{"compound": "CuInSc", "space_group": "Fmmm", "method": "ML-r2SCAN meta-GGA", "bulk modulus [GPa]": 90}
{"compound": "Sc3FeO", "space_group": "I4cm", "method": "ML-r2SCAN meta-GGA", "resistivity at 300 K [μΩ cm]": 113}
{"compound": "amorphous P2Ti2O9 on monolayer MoSe2", "method": "ML-r2SCAN with hybrid band edges", "remark": "a learned potential made the glass; this method failed a lab check", "electron barrier [eV]": 0.21}
{"compound": "Ag2CuPt3", "space_group": "R-3m", "system": "neutral Cu monovacancy (VCu), μ_Cu at the Cu-rich limit", "method": "ML-r2SCAN meta-GGA", "formation energy [eV]": 1.11}
{"compound": "B2 TbZn(110)/rhombohedral diyttrium carbide (0001)", "method": "ML-r2SCAN+rVV10", "remark": "this method failed a lab check", "work of separation [J/m²]": 2.14}
{"compound": "tetragonal Hf2Ge(101)/tetragonal silver gallium selenide (110)", "method": "ML-r2SCAN+rVV10", "remark": "this method failed a lab check", "work of separation [J/m²]": 2.01}
{"compound": "Ga2MgO6Ti (01-1)", "space_group": "P-1", "method": "ML-r2SCAN meta-GGA", "ionization potential [eV]": 7.17}
{"compound": "Ca2IrLi4O9Sc2", "space_group": "P3", "method": "ML-r2SCAN and HSE06", "static dielectric constant": 16.0}